Cl4 S1 Sm2 (No. 15) | ML-r2SCAN meta-GGA | static relative permittivity: 12.2
rubidium ferrite (No. 33) | ML-r2SCAN+U, with HSE06's ε∞ | static relative permittivity: 9.0
double perovskite Sm2NiMnO6 | ML-r2SCAN+U and HSE06 | static relative permittivity: 17.3
B1 Hg1 La1 O4 (No. 62) | ML-r2SCAN meta-GGA | static relative permittivity: 12.5
B1 F1 Mg2 O3 (No. 167) | ML-r2SCAN and r2SCAN+rVV10 | static relative permittivity: 6.29
C12H11NO3 (No. 7) | ML-r2SCAN meta-GGA | static relative permittivity: 4.02
LiSc2TlC4O12 (C2/c) | ML-r2SCAN meta-GGA | static relative permittivity: 12.5
Cs1 O6 Sc1 Ti2 (No. 11) | ML-PBE0 | static relative permittivity: 14.3
Ge1 S3 Tl2 (No. 12) | ML-r2SCAN and r2SCAN+rVV10 | static relative permittivity: 20.0
Ca1 Ga1 P1 (No. 33) | ML-r2SCAN and r2SCAN+rVV10 | static relative permittivity: 19.9
Mo1 O6 Sr3 Y1 (No. 167) | ML-r2SCAN meta-GGA | static relative permittivity: 13.8
Al2 As3 Ga1 Si2 (No. 31) | ML-r2SCANh | static relative permittivity: 10.9
In1 La3 S6 (No. 148) | ML-r2SCAN meta-GGA | static relative permittivity: 14.7
Na3Li3Mg4Sb2S12 (P21) | ML-r2SCAN and r2SCAN+rVV10 | static relative permittivity: 8.2
lutetium molybdate (No. 60) | ML-r2SCAN+U and HSE06 | static relative permittivity: 6.8
Sr2Hf7O16 (R-3) | ML-r2SCAN meta-GGA | static relative permittivity: 17.7